* Nb3Te on Si(111): ML-r2SCAN interfacial energy 0.3 J m⁻²